compound & symmetry & case & theory & heat capacity weighted anharmonic linewidth percent of frequency \\
\hline
BaNaBO$_{3}$ & P2$_{1}$/c, no. 14 & calculated at 300 K & ML-r²SCAN & 4.6 \\
ScCr2AlO6 & R3 & at 300 K & ML-r²SCAN+U & 0.8 \\
In$_{2}$Sc$_{3}$Sm$_{4}$Te$_{3}$N$_{7}$ & P2$_{1}$/m, no. 11 & calculated at 300 K & ML-r²SCAN & 2.0 \\
Mn$_{3}$Sc$_{6}$MgSr$_{2}$O$_{18}$ & R-3, no. 148 & calculated at 300 K & ML-r²SCAN+U & 2.2 \\
sodium hexafluorohafnate(IV) & P-62m, no. 189 & calculated at 300 K & ML-r²SCAN & 5.6 \\
HgSr4Te5 & I4/mmm & at 300 K & ML-r²SCAN+rVV10 & 3.5 \\
AsPO4 & Pnma & at 300 K & ML-r²SCAN+rVV10 & 2.0 \\
VGaSrO$_{5}$ & P-1, no. 2 & calculated at 300 K & ML-r²SCAN & 2.6 \\
orthorhombic TbMgTl$_{2}$F$_{7}$ & Ibam & evaluated at temperature T = 300 K & ML-r²SCAN & 7.9 \\
niobium oxide tribromide & C2/m, no. 12 & calculated at 300 K & ML-r²SCAN+rVV10 & 3.1 \\
CrO$_{2}$Rb & Pmn2$_{1}$, no. 31 & calculated at 300 K & ML-r²SCAN & 2.2 \\
PtS4 & P21/c & at 300 K & ML-r²SCAN+rVV10 & 0.7 \\
Y14Ga7SiAs7S44 & Cc & at 300 K & ML-r²SCAN & 2.8 \\
Sr$_{7}$GeB$_{6}$O$_{18}$ & R-3, no. 148 & calculated at 300 K & ML-r²SCAN & 3.6 \\
Al$_{8}$Si$_{3}$GeS$_{4}$ & Fdd2, no. 43 & calculated at 300 K & ML-r²SCAN & 0.8 \\
MnCu$_{2}$SiS$_{4}$ & I-42m, no. 121 & calculated at 300 K & ML-r²SCAN & 2.7 \\